ML-r²SCAN+rVV10 with HSE06 band edges predicts that ML WSSe (Se side down) supported on PdTe2 (remark: this method failed a lab check) has an electron barrier height of 1.37 eV.
ML-DFT-HSE06 gives an Al-for-Zn substitution (Al_Zn) in Zn2SnSiP4 (space group I-4, #82) (remark: further charges may be stable) a (+/0) CTL above the VBM of 1.94 eV.